HoBi2O4Cl (P4/mmm), (102) surface, from the bulk band edges | ML-DFT-HSE06 (remark: 4f levels left out) | ionization potential (IP): 6.40 eV
monoclinic fergusonite-type holmium niobate(1 1 0) slab, from the bulk band edges | ML-DFT-r2SCAN (remark: 4f levels left out) | ionization potential (IP): 5.75 eV
TbBi2O4Br(0 0 1) slab (P4/mmm), from the bulk band edges | ML-DFT-HSE06 (remark: 4f levels left out) | ionization potential (IP): 7.40 eV
KMgHF2(20-21) slab (P63/mmc), from the bulk band edges | ML-DFT-HSE06 | ionization potential (IP): 6.10 eV
La10Te19 (P42/n), (110) surface, from the bulk band edges | ML-DFT-HSE06 | ionization potential (IP): 4.56 eV
thulium orthoferrite (TmFeO3) (Pnma), (0 1 0) face, from the bulk band edges | ML-r2SCAN+U (remark: 4f levels left out) | ionization potential (IP): 6.06 eV
Ba3Sc4O9(0 0 1) slab (P4/ncc), from the bulk band edges | ML-DFT-HSE06 | ionization potential (IP): 4.30 eV
Ca2PH (Cmce), (001) surface, from the bulk band edges | ML-DFT-HSE06 | ionization potential (IP): 3.35 eV
Sr4ZnO5(1 1 0) slab (I4mm), from the bulk band edges | ML-DFT-HSE06 | ionization potential (IP): 4.38 eV
gallium arsenide (GaAs) (P63mc), (10-12) face, from the bulk band edges | ML-DFT-r2SCAN | ionization potential (IP): 5.00 eV
AcAgCr2O8(02-21) slab (P-3m1), from the bulk band edges | ML-DFT-HSE06 | ionization potential (IP): 7.84 eV
MgS (P63mc), (11-20) surface, from the bulk band edges | ML-r2SCAN+rVV10 | ionization potential (IP): 6.84 eV
nickel metasilicate (NiSiO3) (R-3), (01-12) face, from the bulk band edges | ML-r2SCAN+U | ionization potential (IP): 6.93 eV
Ba3Bi2Te2O4 (R-3m), (01-12) surface, from the bulk band edges | ML-DFT-HSE06 | ionization potential (IP): 3.91 eV
YCa2Mn3Se6(3 1 -1) slab (C2/m), from the bulk band edges | ML-DFT-HSE06 | ionization potential (IP): 4.75 eV
Na4UO5(1 1 0) slab (I4/m), from the bulk band edges | ML-DFT-r2SCAN | ionization potential (IP): 4.58 eV
Cs3La3HfS8(10-14) slab (R-3m), from the bulk band edges | ML-DFT-HSE06 | ionization potential (IP): 5.20 eV
BaNi3V2O8(OH)2(01-15) slab (R-3m), from the bulk band edges | ML-DFT-HSE06 | ionization potential (IP): 6.80 eV
CsCu3Se2(0001) slab (P-3m1), from the bulk band edges | ML-DFT-HSE06 | ionization potential (IP): 3.39 eV
Ga4C3 (R-3m), (10-11) surface, from the bulk band edges | ML-DFT-HSE06 | ionization potential (IP): 4.57 eV
CaAl2P2(30-31) slab (P63/mmc), from the bulk band edges | ML-r2SCAN+rVV10 | ionization potential (IP): 3.53 eV
ScSb3Te6(0 1 0) slab (C2/c), from the bulk band edges | ML-r2SCAN+rVV10 | ionization potential (IP): 4.97 eV
CuCr4VOS7(11-20) slab (R3m), from the bulk band edges | ML-DFT-r2SCAN | ionization potential (IP): 5.40 eV
C14H8InAs5(1 0 -1) slab (C2/c), from the bulk band edges | ML-DFT-HSE06 | ionization potential (IP): 5.33 eV
AgMg2GaS4 (I-42m), (101) surface, from the bulk band edges | ML-DFT-HSE06 | ionization potential (IP): 6.62 eV
potassium ditelluride (K2Te2) (Pbam), (2 0 1) face, from the bulk band edges | ML-r2SCAN+rVV10 | ionization potential (IP): 3.65 eV
C14H15BrN2O2(1 0 -1) slab (C2), from the bulk band edges | ML-r2SCAN+rVV10 | ionization potential (IP): 5.65 eV
SrYNaTe3(1 0 1) slab (Cmcm), from the bulk band edges | ML-r2SCAN+rVV10 | ionization potential (IP): 4.89 eV
LiAgO2(1 0 2) slab (P42/mmc), from the bulk band edges | ML-DFT-HSE06 | ionization potential (IP): 7.17 eV
K2NaAlH6(10-14) slab (R-3m), from the bulk band edges | ML-DFT-r2SCAN | ionization potential (IP): 3.88 eV
RbKZnSn(3 0 1) slab (P21/m), from the bulk band edges | ML-r2SCAN+rVV10 | ionization potential (IP): 2.39 eV
PdC4N2Se4O8F12(1 0 0) slab (P21/c), from the bulk band edges | ML-r2SCAN+rVV10 | ionization potential (IP): 7.35 eV